ZrO2–Ta2O5–Lu2O3–HfO2 glass (40.3 mol% ZrO2, 18.1 mol% Ta2O5, 16.1 mol% Lu2O3, 25.5 mol% HfO2) by ML-r²SCAN with HSE06's shift (remark: a learned potential made the glass; this method failed a lab check) => estimated Tauc gap 4.96 eV
amorphous Zr42Al34Ta24 oxide by ML-r²SCAN with HSE06's shift (remark: a learned potential made the glass; this method failed a lab check) => estimated Tauc gap 4.99 eV
SiO2–P2O5–B2O3 glass (61.1 mol% SiO2, 21.5 mol% P2O5, 17.4 mol% B2O3) by ML-r²SCAN with HSE06's shift (remark: a learned potential made the glass; this method failed a lab check) => estimated Tauc gap 7.77 eV
Ta2O5–ZrO2–MgO–SiO2 glass (27.4 mol% Ta2O5, 31.8 mol% ZrO2, 25.5 mol% MgO, 15.3 mol% SiO2) by ML-r²SCAN with HSE06's shift (remark: a learned potential made the glass; this method failed a lab check) => estimated Tauc gap 4.96 eV
Te40Se32Ge20As8 glass by ML-r²SCAN with HSE06's shift (remark: a learned potential made the glass; this method failed a lab check) => estimated Tauc gap 0.96 eV
Se64Si27As9 glass by ML-r²SCAN with HSE06's shift (remark: a learned potential made the glass; this method failed a lab check) => estimated Tauc gap 2.31 eV
S39Se30Ge24Si7 glass by ML-r²SCAN with HSE06's shift (remark: a learned potential made the glass; this method failed a lab check) => estimated Tauc gap 1.95 eV
Al2O3–In2O3–SnO2 glass (33.9 mol% Al2O3, 27.4 mol% In2O3, 38.7 mol% SnO2) by ML-r²SCAN with HSE06's shift (remark: a learned potential made the glass; this method failed a lab check) => estimated Tauc gap 2.94 eV
amorphous Hf68Ni25Al7 oxide by ML-r²SCAN with HSE06's shift (remark: a learned potential made the glass; this method failed a lab check) => estimated Tauc gap 4.85 eV
Sb86Ge9S5 glass by ML-r²SCAN with HSE06's shift (remark: a learned potential made the glass; this method failed a lab check) => estimated Tauc gap 0.29 eV
Sb38Se34Hf28 glass by ML-r²SCAN with HSE06's shift (remark: a learned potential made the glass; this method failed a lab check) => estimated Tauc gap 1.33 eV
amorphous Si62Al23B15 oxynitride with 32% N by ML-r²SCAN with HSE06's shift (remark: a learned potential made the glass; this method failed a lab check) => estimated Tauc gap 5.52 eV
Nb2O5-SiO2 glass (molar ratio 66.7:33.3) by ML-r²SCAN with HSE06's shift (remark: a learned potential made the glass; this method failed a lab check) => estimated Tauc gap 4.27 eV
Y2O3-Al2O3 glass (molar ratio 63:37) by ML-r²SCAN with HSE06's shift (remark: a learned potential made the glass; this method failed a lab check) => estimated Tauc gap 5.52 eV
Te35Si34As31 glass by ML-r²SCAN with HSE06's shift (remark: a learned potential made the glass; this method failed a lab check) => estimated Tauc gap 1.04 eV
non-crystalline Ta52Ga27Ge21 by ML-r²SCAN with HSE06's shift (remark: a learned potential made the glass; this method failed a lab check) => estimated Tauc gap 2.63 eV
La2O3–ZrO2–Al2O3 glass (56.7 mol% La2O3, 33.3 mol% ZrO2, 10 mol% Al2O3) by ML-r²SCAN with HSE06's shift (remark: a learned potential made the glass; this method failed a lab check) => estimated Tauc gap 5.20 eV
Te45Se31As15Ge9 glass by ML-r²SCAN with HSE06's shift (remark: a learned potential made the glass; this method failed a lab check) => estimated Tauc gap 0.90 eV
amorphous Zr59Pb22Si19 oxide by ML-r²SCAN with HSE06's shift (remark: a learned potential made the glass; this method failed a lab check) => estimated Tauc gap 4.26 eV
Se69P16Ge11S4 glass by ML-r²SCAN with HSE06's shift (remark: a learned potential made the glass; this method failed a lab check) => estimated Tauc gap 1.66 eV
HfO2–SiO2–Al2O3 glass (79.4 mol% HfO2, 14.8 mol% SiO2, 5.8 mol% Al2O3) by ML-r²SCAN with HSE06's shift (remark: a learned potential made the glass; this method failed a lab check) => estimated Tauc gap 5.65 eV
SnO2-GeO2 glass (molar ratio 81:19) by ML-r²SCAN with HSE06's shift (remark: a learned potential made the glass; this method failed a lab check) => estimated Tauc gap 2.35 eV
Te68Ge20Sn12 glass by ML-r²SCAN with HSE06's shift (remark: a learned potential made the glass; this method failed a lab check) => estimated Tauc gap 0.35 eV
Al2O3–MgO–La2O3–K2O glass (60 mol% Al2O3, 26.1 mol% MgO, 7 mol% La2O3, 7 mol% K2O) by ML-r²SCAN with HSE06's shift (remark: a learned potential made the glass; this method failed a lab check) => estimated Tauc gap 5.81 eV